Surrogate-model predictions for materials that may not exist (not calculations).

Nb(110)/bismite-structured Bi2O3(−101) stack | ML-r²SCAN+rVV10 (remark: this method failed a lab check) | work of separation: 3.09 J/m²
a-Zn23As22Te45Se10 (at.%) | ML-r2SCAN (remark: a learned potential made the glass) | static dielectric constant: 19.0
Na2Sr2GeIrO8 (P-1) | ML-r2SCAN | energy of formation: -1.98 eV per atom
orthorhombic Ba6Ge5N2 (Pmmn, no. 59), neutral Va_N center, N-rich conditions | ML-r2SCAN | defect formation energy: 1.45 eV
largely disordered Ta3Be in contact with Al2O3, with 7 interfacial O atoms per nm² | ML-r2SCAN (remark: a learned potential made the glass) | unrelaxed work of separation: 2.03 J/m²
monoclinic Al3CaN5Si (P21, no. 4) | ML-r2SCAN | mean electron mass: 0.59 electron masses
orthorhombic CuPdSbSe3 (P212121, no. 19), Cu_Pd center | ML-HSE06 (remark: further charges may be stable) | transition level above valence band (0/-1): 0.78 eV
Fm-3m Au(110) deposited on P-43m Cu3VS4(110) | ML-r²SCAN+rVV10 (remark: this method failed a lab check) | work of separation: 1.21 J/m²
monolayer WSSe (S side down) on Rh(111) | ML-r²SCAN+rVV10 | unrelaxed work of separation: 1.43 J/m²
amorphous Ge26As15Sb43Te16 | ML-HSE06 (remark: a learned potential made the glass) | predicted gap without tail states: 1.24 eV
triclinic ordered In0.5Al1.5O3 (P-1, no. 2), Al_In + In_Al antisite pair, charge: 0 | ML-r2SCAN | energy to exchange two nearby atoms: 0.15 eV
orthorhombic GdZn3 (Cmcm, no. 63), (001) facet | ML-r2SCAN | surface energy: 1.23 J/m²
tetragonal P2SiZn (I-42d, no. 122), P_Zn center, at the defect's most favorable μ limit | ML-r²SCAN with HSE06 band edges (remark: further charges may be stable) | formation energy with Fermi level in mid gap: 2.10 eV
Al (Fm-3m), dilute Ag solute | ML-r2SCAN | heat of solution from its element: 0.21 eV
Co(Ru) alloy at 450 K | ML-r2SCAN | free energy of segregation to grain boundaries: -0.23 eV
tetragonal As2Ba4Te (I-42d, no. 122), (100) facet | ML-r²SCAN+rVV10 | ionization potential: 3.53 eV
amorphous Zn85La10K5 oxide | ML-r²SCAN+rVV10 (remark: a learned potential made the glass) | Young's modulus: 79 GPa
monoclinic Ba5Si7Ti2Zr (P21/m, no. 11) | ML-r2SCAN | shear modulus: 27.5 GPa
cubic Al2B8Cr3Fe2Se2 (I-43m, no. 217) | ML-r2SCAN | plasma frequency: 1.30 eV
tetragonal BHf4N3 (P4/mmm, no. 123), (112) facet | an ML model of the study of adsorption in HSE06+D4 (starting from r²SCAN's structures) | adsorption energy of H by HSE06+D4: -0.67 eV
P4/nmm TaMoN(001) deposited on Pm-3m CuAu3(111) | ML-r²SCAN+rVV10 (remark: this method failed a lab check) | work of separation: 1.87 J/m²
K2Cd3Te5 (P-3m1), (10-12) surface | ML-r²SCAN+rVV10 | ionization potential: 4.52 eV
amorphous Zr58B29Ta6Mo7 | ML-r2SCAN (remark: a learned potential made the glass) | density: 7.03 g/cm³
Sr2Ga6O11 (Pnnm), interstitial H | an ML model of the study of a defect (r²SCAN, against HSE06's band edges) (remark: further charges may be stable) | defect's formation energy in mid-gap, under the growth that favours it: 0.22 eV